Estimates, from a fitted model

compound | ML-estimated forbidden gap [eV]
CsPbBr1.34Cl1.66 (Pnma) 2.65
Mg3 S2 Se1 4.74
La1 Nb1 O3 0.81
Cd0.8Hg0.2In2S4 (R3m) 2.20
Ga1 In1 Sr1 Te4 1.17
Zn0.75In2.1Ag0.2Te3.6H0.4 1.06
Cd1.8Zn0.2SnGeP4 1.49
Zn0.9Ba0.1Se 2.54
As2 Ge1 Se6 Tl2 1.32
Li2 Se4 Sn1 Sr1 2.25
EuZrSe0.75O2.25 1.66
Ga0.3Au0.7PO4 2.53
SrMo0.5W0.5O4 4.39
Sn0.44Ge0.56Se 0.95
TiBr0.9I0.1O 1.89
Cu1 P2 Sb1 Se6 1.42
CsCd0.06I2.94 (Pnma) 1.67
InSb2S4F 1.84
O4 Rb1 Sc1 Sn1 (P2_1) 4.29
Ba0.13Sr0.87Cu2O2 3.21
Cs0.01Rb0.99FeSe2 0.95
F13 K3 Nb2 6.22
SnBr1.6H0.4 2.71
Ca2 S1 Te1 (F-43m) 3.83
S0.98Se0.02 (Fddd) 2.60
Cs2PbI5.85Br0.15 1.65
Al1 S9 Sb1 Yb4 1.65
Al0.76Y0.24N 4.39
Br1 F4 H8 Li1 O1 V4 2.66
Cs1 K3 S5 Tb2 2.95
K1.08In0.96Sn0.92O4 3.36
Al1 Br9 N3 P3 3.50